Surrogate-model predictions

formula; space group; system; theory; migration barrier [eV]
ZnS; F-43m; As migration by the vacancy mechanism, zinc-blende, on S's site, paired with a vacancy of S, charge +1; ML-HSE06; 1.89
HfO2; P21/c; Mn migration by the interstitial mechanism, monoclinic, charge 0; estimated HSE06; 2.72
cubic Si; Fd-3m, No. 227; vacancy-mediated Zr diffusion on the Si sublattice, diamond-cubic, q = +1; ML-r2SCAN; 2.28
orthorhombic YF3; Pnma, No. 62; diffusion of interstitial Hf, orthorhombic, q = +4; estimated r2SCAN; 2.25
hexagonal MoS2; P6_3/mmc, No. 194; diffusion of interstitial Ru, bulk 2H, q = +3; surrogate HSE06; 1.47
orthorhombic Si2N2O; Cmc2_1, No. 36; diffusion of interstitial Ta, orthorhombic, q = 0; ML-r2SCAN; 0.98
hexagonal BeO; P6_3mc, No. 186; diffusion of interstitial P, wurtzite, q = +5; surrogate HSE06; 3.53
tetragonal SnO; P4/nmm, No. 129; diffusion of interstitial K, tetragonal, q = +1; surrogate HSE06; 0.52
cubic ZnSe; F-43m, No. 216; diffusion of interstitial Sn, zinc-blende, q = +1; estimated r2SCAN; 0.87
tetragonal TiO2; P4_2/mnm, No. 136; diffusion of interstitial F, rutile, q = +1; surrogate r2SCAN; 1.55
cubic SiC; F-43m, No. 216; diffusion of interstitial He, 3C, q = +2; surrogate HSE06; 1.94
cubic Y2O3; Ia-3, No. 206; diffusion of interstitial Pd, bixbyite, q = +1; surrogate HSE06; 0.95